Surrogate-model predictions for real and hypothetical materials (not calculations):

| Formula | Space group | System | Functional | Remark | Transition level below conduction band (+1/0) [eV] |
|---|---|---|---|---|---|
| B4C | R-3m | B vacancy | ML-r2SCAN with HSE06 band edges | further charges may be stable | 1.88 |
| monoclinic Hg3In2Te6 | C2, no. 5 | antisite mercury on the tellurium sublattice (Hg_{Te}) | ML-r2SCAN+rVV10 with HSE06 band edges | further charges may be stable | 0.25 |
| orthorhombic Ac2WO6 | Pmn21, no. 31 | zirconium atom occupying an actinium lattice site (Zr_{Ac}) | ML-HSE06 | further charges may be stable | 0.74 |
| monoclinic ZnV2O6 | C2/m, no. 12 | copper atom occupying a zinc lattice site (Cu_{Zn}) | ML-r2SCAN with HSE06 band edges | further charges may be stable | 2.94 |
| monoclinic LiGaW2O8 | P2/c, no. 13 | vanadium atom occupying a lithium lattice site | ML-DD-RSH-CAM | further charges may be stable | 1.17 |
| orthorhombic HgCd2Te3 | Cmc21, no. 36 | terbium atom occupying a cadmium lattice site (Tb_{Cd}) | ML-DD-RSH-CAM | further charges may be stable; 4f levels left out | 0.01 |
| hexagonal MgSe | P63mc, no. 186 | antisite magnesium on the selenium sublattice (Mg_{Se}) | ML-HSE06 | further charges may be stable | 1.01 |
| tetragonal YOF | P4/nmm, no. 129 | silicon atom occupying an yttrium lattice site (Si_{Y}) | ML-r2SCAN with HSE06 band edges | further charges may be stable | 2.43 |
| Ru2Ge3 | Pbcn | P on Ge's site | ML-HSE06 | further charges may be stable | 0.00 |
| tetragonal AlGeSbO6 | P42nm, no. 102 | oxygen self-interstitial (O_{i}) | ML-HSE06 | further charges may be stable | 3.26 |
| gamma-Sr2GeSe4 | - | nitrogen atom occupying a selenium lattice site (N_{Se}) | ML-r2SCAN+rVV10 with HSE06 band edges | further charges may be stable | 2.27 |
| ZnPdO3 | C2/m | H on O's site | ML-HSE06 | further charges may be stable | 0.89 |
| ScSiSe3 | R-3 | F on Se's site | ML-r2SCAN+rVV10 with HSE06 band edges | further charges may be stable | 0.16 |
| ZnBeS2 | Pmn21 | Zn on S's site | ML-DD-RSH-CAM | further charges may be stable | 2.05 |
| orthorhombic Ba5Se4S | Immm, no. 71 | potassium atom occupying a barium lattice site (K_{Ba}) | ML-r2SCAN+rVV10 with HSE06 band edges | further charges may be stable | 2.72 |
| La2WO6 | C2/c | Cl on O's site | ML-HSE06 | further charges may be stable | 1.12 |
| orthorhombic Rb3Ba3AsPO8 | C2221, no. 20 | fluorine atom occupying an oxygen lattice site (F_{O}) | ML-HSE06 | further charges may be stable | 1.34 |
| orthorhombic Ca2Ge | Pnma, no. 62 | vanadium atom occupying a calcium lattice site | ML-r2SCAN with HSE06 band edges | further charges may be stable | 0.58 |
| monoclinic BaAgScSe3 | P21/m, no. 11 | strontium atom occupying a silver lattice site (Sr_{Ag}) | ML-r2SCAN+rVV10 with HSE06 band edges | further charges may be stable | 0.02 |
| orthorhombic BaNScS3 | Cmcm, no. 63 | fluorine atom occupying a sulfur lattice site (F_{S}) | ML-HSE06 | further charges may be stable | 0.14 |
| NaP | P212121 | C on P's site | ML-r2SCAN with HSE06 band edges | further charges may be stable | 1.13 |
| tetragonal BaSr2AlO4F | I4/mcm, no. 140 | silver atom occupying an aluminum lattice site (Ag_{Al}) | ML-r2SCAN with HSE06 band edges | further charges may be stable | 5.18 |
| monoclinic SrZn2(NO4)2 | P21/c, no. 14 | chlorine atom occupying an oxygen lattice site (Cl_{O}) | ML-DD-RSH-CAM | further charges may be stable | 4.28 |
| tetragonal Nd10S19 | P42/n, no. 86 | carbon atom occupying a sulfur lattice site (C_{S}) | ML-r2SCAN with HSE06 band edges | further charges may be stable; 4f levels left out | 0.60 |